Estimates from a network trained on simulations for materials that may not exist (not first-principles results)

an ML model of the study of adsorption in HSE06 (starting from r2SCAN's structures) predicts that the (11-21) surface of GdPdIn (space group P-62m) has an OH adsorption energy (HSE06) of -1.6 eV.
ML-BEEF-vdW, on RPBE's structures predicts that a (101)-oriented surface of NiPt2Te2 (space group C2/c, no. 15) has an E_ads(N) from BEEF-vdW of 1.5 eV.
an ML model of the study of adsorption in HSE06+D4 (starting from r2SCAN+rVV10's structures) gives a (20-1)-oriented surface of Ge2SiP3 (space group C2/m, no. 12) an E_ads of CO (HSE06+D4) of -0.1 eV.
an ML model of the study of adsorption in HSE06 (starting from r2SCAN's structures) gives the (10-10) surface of Mg3Ti5N4 (space group P63/mmc) a H adsorption energy (HSE06) of -1.1 eV.